Rh2Sn on O-terminated diamond(001) was studied in ML-r2SCAN, where its specific interfacial energy equals -0.8 J m⁻².
Within ML-r2SCAN, a dilute Pd solute in Ru (P6_3/mmc) is found to have a solution enthalpy referenced to the pure solute element of 0.7 eV.
amorphous tellurium oxynitride (N/(N+O) = 0.4) was studied in ML-r2SCAN (remark: a learned potential made the glass), where its static dielectric constant ε0 equals 23.
A (4 0 -1)-oriented surface of CsBiS (C2/m) (from the bulk band edges) was studied in ML-r2SCAN+rVV10, where its ionization potential (IP) equals 3.3 eV.
a-As0.46Se0.41Sb0.13 was studied in ML-r2SCAN+D3 (remark: a learned potential made the glass), where its ΔEf equals 0.0 eV/atom.
Within ML-HSE06, the Rh_Zn defect in Zn2SrAs2 (Pnma) (remark: further charges may be stable) is found to have an acceptor ionization energy (1-/0) of 0.4 eV.
A (0 1 0)-oriented surface of IrHf3C (Cmcm) was studied in ML-r2SCAN, where its electron work function equals 4.1 eV.
MnP2 (P2_1/c) was studied in ML-DD-r2SCANH with spin-orbit coupling, where its estimated band-gap energy equals 0.6 eV.
Within ML-r2SCAN, a-Se0.85Ta0.15 (remark: a learned potential made the glass) is found to have a static dielectric constant ε0 of 11.
Within ML-r2SCAN+rVV10, a-Fe0.5C0.25N0.14H0.11 (2.253 g/cm3) (remark: a learned potential made the glass) is found to have an energy of formation of 0.3 eV/atom.
MgAu5Ag2 (I4/mmm) was studied in ML-r2SCAN, where its modulus of rigidity equals 27 GPa.
Within ML-HSE06 with spin–orbit coupling, the CdS–Zn0.4375Cd0.0625Mg0.5S0.25Se0.5Te0.25 heterointerface on a (110) InP substrate (remark: this method failed a lab check) is found to have an Ev(CdS) - Ev(Zn0.4375Cd0.0625Mg0.5S0.25Se0.5Te0.25) of -0.6 eV.
Cu2ZnSiTe4 (001) (I-42m) grown on PbTiO3 (100) (P4mm) was studied in ML-r2SCAN+rVV10 with HSE06 band edges, where its Ev(Cu2ZnSiTe4) - Ev(PbTiO3) equals 1.6 eV.
Gd2Si2O7 (C2/m) was studied in ML-r2SCAN, where its isotope-pure κph at T = 300 K, averaged over directions (BTE, r2SCAN) equals 6 W/m·K.
1L-SnSe2 on a Pd (111) electrode was studied in ML-r2SCAN+rVV10 with HSE06 band edges (remark: this method failed a lab check), where its Schottky barrier Φn equals 0.2 eV.
Within ML-r2SCAN, amorphous As68Y32 oxide (remark: a learned potential made the glass) is found to have a ΔEf of -2.4 eV/atom.
Within ML-r2SCAN, PtPd9Ti2 (P4/mmm) is found to have a bulk modulus B0 of 196 GPa.
A (1 1 2)-oriented surface of FeCa2O3Br (P4/nmm) (from the bulk band edges) was studied in ML-r2SCAN+U, where its ionization potential (IP) equals 5.2 eV.
Within ML-r2SCAN+D3, amorphous Sb35Si25Te40 (remark: a learned potential made the glass) is found to have a ΔEf of 0.1 eV/atom.
Within ML-r2SCAN, Po and Ti on each other's sites in Ba8Ti3Po3Pt4O28 (Imma) (charge: 0) is found to have a swap energy ΔE_swap for two nearby atoms of 0.8 eV.
Within ML-r2SCAN with HSE06 band edges, LaCu2 on a 3C-SiC (110) substrate (remark: this method failed a lab check) is found to have a Schottky barrier Φn of 0.7 eV.
The Ag_i defect in Hg7MgSe8 (F-43m) (growth conditions most conducive to defect formation) was studied in ML-r2SCAN with HSE06 band edges (remark: further charges may be stable), where its formation energy for EF in the middle of the band gap equals -0.1 eV.
Ni on a c-BN (001) substrate was studied in ML-r2SCAN with HSE06 band edges (remark: this method failed a lab check), where its Schottky barrier Φn equals 3.6 eV.
Within ML-r2SCAN, quasi-harmonic to first order, Ga13Mg3 (Amm2) is found to have a r²SCAN orientation-averaged coefficient of linear thermal expansion at 300 K of 24 ppm/°C.